# Machine-learning estimates for known or invented materials

ML-r2SCAN with HSE06's shift predicts that a-Si19.9Al9.8Ca7.9O62.4 (remark: a learned potential made the glass; this method failed a lab check) has a predicted band gap energy by the Tauc method of 6.60 eV. ML-r2SCAN with HSE06's shift gives amorphous Si59Ti32La9 oxide (remark: a learned potential made the glass; this method failed a lab check) a predicted band gap energy by the Tauc method of 4.62 eV. ML-r2SCAN with HSE06's shift gives amorphous Y40Zr36Al24 oxide (remark: a learned potential made the glass; this method failed a lab check) a predicted band gap energy by the Tauc method of 5.38 eV. ML-r2SCAN with HSE06's shift predicts that a-Ge17.2Hf9.3Ta5Sr1.7O66.9 (remark: a learned potential made the glass; this method failed a lab check) has a predicted band gap energy by the Tauc method of 5.04 eV. ML-r2SCAN with HSE06's shift predicts that a-GePTe (atomic ratio Ge:P:Te = 13:6:81) (remark: a learned potential made the glass; this method failed a lab check) has a predicted band gap energy by the Tauc method of 0.57 eV. ML-r2SCAN with HSE06's shift gives a-AsTe (atomic ratio As:Te = 63:37) (remark: a learned potential made the glass; this method failed a lab check) a predicted band gap energy by the Tauc method of 0.67 eV. ML-r2SCAN with HSE06's shift gives amorphous Fe94N6 oxynitride with 8% N (remark: a learned potential made the glass; this method failed a lab check) a predicted band gap energy by the Tauc method of 3.53 eV. ML-r2SCAN with HSE06's shift gives a-Si21.1Mg7.3Zn5.8Al4.2O61.6 (remark: a learned potential made the glass; this method failed a lab check) a predicted band gap energy by the Tauc method of 5.15 eV. ML-r2SCAN with HSE06's shift gives a-Al29.2B10.8O60 (remark: a learned potential made the glass; this method failed a lab check) a predicted band gap energy by the Tauc method of 6.12 eV. ML-r2SCAN with HSE06's shift predicts that amorphous Hf87Ga13 oxynitride with 40% N (remark: a learned potential made the glass; this method failed a lab check) has a predicted band gap energy by the Tauc method of 3.43 eV. ML-r2SCAN with HSE06's shift gives a-Ge23.6Mg5.7W4.4O66.2 (remark: a learned potential made the glass; this method failed a lab check) a predicted band gap energy by the Tauc method of 4.54 eV. ML-r2SCAN with HSE06's shift gives a-La29.1Mg13.7O57.3 (remark: a learned potential made the glass; this method failed a lab check) a predicted band gap energy by the Tauc method of 4.91 eV.